triclinic CdSn2F6·6H2O (P-1)
functional: ML-r2SCAN+rVV10
hole DOS mass m_dh: 7 m0

tetragonal RbBaTaO4 (I4mm)
functional: ML-DFT-r2SCAN
hole DOS mass m_dh: 7 m0

trigonal CaHfWO6 (P-31c)
functional: ML-DFT-r2SCAN
hole DOS mass m_dh: 10 m0

monoclinic TiSO4 (P21/c)
functional: ML-r2SCAN+U
hole DOS mass m_dh: 5 m0

trigonal Tl3Ca2CdF9 (P-3m1)
functional: ML-DFT-r2SCAN
hole DOS mass m_dh: 12 m0

Sn2WF8 (P-1)
functional: ML-r2SCAN+U+rVV10
hole DOS mass m_dh: 6 m0

orthorhombic NbVSe2N6 (Aea2)
functional: ML-r2SCAN+rVV10
hole DOS mass m_dh: 2.1 m0

trigonal Ca3Lu2MoO9 (P-3m1)
functional: ML-DFT-r2SCAN
hole DOS mass m_dh: 4 m0

TlMnVBr6 (P312)
functional: ML-r2SCAN+U+rVV10
hole DOS mass m_dh: 2.0 m0

NaLiPuSnI4Br4 (P2/m)
functional: ML-r2SCAN+rVV10
hole DOS mass m_dh: 1.5 m0

CsK2AgO2 (Pnnm)
functional: ML-DFT-r2SCAN
hole DOS mass m_dh: 12 m0

Sc6Zn2Ge3SeCl8O12 (Cc)
functional: ML-r2SCAN+rVV10
hole DOS mass m_dh: 7 m0

orthorhombic MgAl3O8 (Cmc21)
functional: ML-r2SCAN+U
hole DOS mass m_dh: 11 m0

tetragonal Ca6TiAl4As8 (P42)
functional: ML-r2SCAN+rVV10
hole DOS mass m_dh: 5 m0

triclinic C10H4N2S2 (P-1)
functional: ML-r2SCAN+rVV10
hole DOS mass m_dh: 5 m0

monoclinic C15H22N2 (P21)
functional: ML-r2SCAN+rVV10
hole DOS mass m_dh: 9 m0